Estimates, from a fitted model

# ML-estimated room-temperature thermal conductivity [W/mK]; ML-estimated Debye temperature [K]; ML-estimated bulk modulus [GPa]; ML-estimated formation enthalpy [eV/at.]
AgSe: 2.35 152 40.8 -0.10
orthorhombic Pt3Rb2O4 (Fddd, #70): 3.61 177 46.9 -0.92
Hg3CdSe4: 0.98 155 53 -0.33
Bi12Co4Ce: 1.64 166 65 -0.09
orthorhombic CdAg2SiS4 (Pna21, #33): 0.59 232 60 -0.58
Sb4AlIn3: 5.3 222 48.9 -0.18
hexagonal Cu3Zr (P63cm, #185): 25.4 318 126 -0.19
Bi2Rb3I6Cl3: 0.236 122 13.6 -1.15
Sb3.79S2.5Se0.5 (R-3m): 0.76 211 41.3 -0.22
NbYSb: 10.8 256 96 -0.78
Co2VPt: 26.0 434 236 -0.24
tetragonal ZnInP1.9As0.1 (I-42d, #122): 7.3 338 72 -0.37
InAgGe3Pd3S11: 1.60 236 35.0 -0.45
In4BaSe7: 0.56 185 32.8 -0.95
InP0.34Sb0.66: 5.6 227 55 -0.20
KZn0.25Cd0.75P: 2.20 266 35.3 -0.49
InGeSn3: 23.4 163 51 -0.03
Ge2Co: 33.5 397 143 -0.14
CaH6I8: 0.84 113 9.5 -0.51
CrAg2Se4: 0.65 146 25.7 -0.27
tetragonal ZnGa0.75Al1.25Te4 (I-4, #82): 2.85 220 37.0 -0.57
NiTaSb: 8.0 281 144 -0.30
Al0.1Ga1.9O3: 8.0 565 186 -2.32
LaSbSe2S0.92O0.08: 0.87 206 46.6 -1.34
TbAsO: 5.2 310 99 -2.51
SiTe3Y: 1.50 174 26.4 -0.89
cubic Ba0.96Sr0.04O (Fm-3m, #225): 1.62 286 74 -2.86
PbRhTa: 5.2 246 152 -0.24
SrFPbBiO3: 1.13 214 40.1 -2.09
Cd0.54Sr0.46F2: 1.96 323 77 -3.23
SiAg3P7: 1.60 326 72 -0.13
vanadium(V) bromide (VBr5): 0.90 122 9.5 -0.72